Surrogate-model predictions

Q: What does ML-predicted HSE06 hybrid DFT give for the Ge(Si)-V(C) complex in 3C-silicon carbide (remark: shallow levels aren't counted)?
A: The transition level above valence band (+2/+1) is 1.7 eV.

Q: What does ML-estimated HSE06 hybrid DFT give for the Cl(O)-Lu(Ti) complex in rutile titania in P4_2/mnm (remark: shallow levels aren't counted)?
A: The transition level above valence band (+4/+2) is 0.39 eV.

Task: estimate the ML-estimated HSE06 hybrid DFT result for Li on Al's site next to N on O's site in alpha-Al2O3 in R-3c (remark: shallow levels aren't counted).
Answer: transition level above valence band (+1/0) 2.13 eV

Q: What does estimated HSE06 hybrid DFT give for the Sb(Si)-N(i) complex in zinc-blende SiGe (ordered mixed crystal) (remark: shallow levels aren't counted)?
A: The transition level above valence band (+1/0) is 0.15 eV.

Task: estimate the ML-estimated HSE06 hybrid DFT result for Ge on C's site next to Zn on C's site in C in Fd-3m (remark: shallow levels aren't counted).
Answer: transition level above valence band (-1/-2) 4.4 eV

Task: estimate the ML-estimated HSE06 hybrid DFT result for Nb on Si's site next to Sn on Si's site in alpha-quartz SiO2 in P3221 (remark: shallow levels aren't counted).
Answer: transition level above valence band (+1/0) 4.39 eV

Task: estimate the estimated HSE06 hybrid DFT result for the V(Hf)-Co(i) complex in baddeleyite-type hafnium dioxide (remark: shallow levels aren't counted).
Answer: transition level above valence band (+2/+1) 0.99 eV

Q: What does estimated HSE06 hybrid DFT give for the V(O)-Fe(i) complex in monoclinic HZO in Pc (ordered mixed crystal) (remark: shallow levels aren't counted)?
A: The transition level above valence band (+2/+1) is 3.87 eV.

Task: estimate the ML-HSE06 hybrid DFT result for the Ga(Mg)-N(i) complex in rock-salt magnesia (remark: shallow levels aren't counted).
Answer: transition level above valence band (+4/+3) 0.1 eV

Q: What does ML-estimated HSE06 hybrid DFT give for Ba on Zr's site next to Re on Zr's site in monoclinic ZrO2 in P21/c (remark: shallow levels aren't counted)?
A: The transition level above valence band (-1/-2) is 4.12 eV.

Task: estimate the ML-predicted HSE06 hybrid DFT result for Cl on O's site next to interstitial Cl in cubic Y2O3 in Ia-3 (remark: shallow levels aren't counted).
Answer: transition level above valence band (0/-1) 5.32 eV

Task: estimate the ML-HSE06 hybrid DFT result for the Ga(O)-Zr(Cu) complex in cuprite dicopper oxide (remark: shallow levels aren't counted).
Answer: transition level above valence band (+2/0) 0.59 eV

Q: What does estimated HSE06 hybrid DFT give for the N(B)-Sn(B) complex in hexagonal boron nitride (remark: shallow levels aren't counted)?
A: The transition level above valence band (+1/0) is 3.2 eV.

Task: estimate the surrogate HSE06 hybrid DFT result for the K(Ga)-Zn(Ga) complex in zinc-blende gallium antimonide in F-43m (remark: shallow levels aren't counted).
Answer: transition level above valence band (-1/-2) 0.45 eV

Q: What does surrogate HSE06 hybrid DFT give for the N(O)-Ti(Ga) complex in monoclinic IGZO in P2/m (ordered mixed crystal) (remark: shallow levels aren't counted)?
A: The transition level above valence band (+6/+5) is 0.24 eV.

Task: estimate the ML-predicted HSE06 hybrid DFT result for interstitial C next to interstitial Si in diamond cubic Si in Fd-3m (remark: shallow levels aren't counted).
Answer: transition level above valence band (+1/0) 0.57 eV

Task: estimate the ML-estimated HSE06 hybrid DFT result for C on N's site next to interstitial Cl in wurtzite GaN in P63mc (remark: shallow levels aren't counted).
Answer: transition level above valence band (+1/0) 0.52 eV

Task: estimate the ML-HSE06 hybrid DFT result for O on As's site next to Te on As's site in CuAu-I ordered InGaAs2 in P-4m2 (an ordered alloy) (remark: shallow levels aren't counted).
Answer: transition level above valence band (+2/0) 0.53 eV

Q: What does surrogate HSE06 hybrid DFT give for the Li(i)-Mo(i) complex in 2H-molybdenum(IV) sulfide in P6_3/mmc (remark: shallow levels aren't counted)?
A: The transition level above valence band (+3/+2) is 0.45 eV.

Task: estimate the estimated HSE06 hybrid DFT result for Fe on Ga's site next to interstitial F in zinc-blende GaAs in F-43m (remark: shallow levels aren't counted).
Answer: transition level above valence band (+1/0) 0.02 eV

Q: What does ML-estimated HSE06 hybrid DFT give for the Re(W)-Te(S) complex in 2H-tungsten disulphide (remark: shallow levels aren't counted)?
A: The transition level above valence band (+1/0) is 1.03 eV.

Task: estimate the ML-predicted HSE06 hybrid DFT result for the Ti(Sc)-Sc(i) complex in cubic scandium(III) oxide (remark: shallow levels aren't counted).
Answer: transition level above valence band (+3/+2) 3.56 eV

Q: What does ML-estimated HSE06 hybrid DFT give for the C(i)-O(i) complex in zinc-blende indium(III) phosphide in F-43m (remark: shallow levels aren't counted)?
A: The transition level above valence band (+1/0) is 0.69 eV.

Q: What does ML-predicted HSE06 hybrid DFT give for the Na(Sr)-Zr(Sr) complex in antiferrodistortive strontium titanium oxide (remark: shallow levels aren't counted)?
A: The transition level above valence band (+1/0) is 3.26 eV.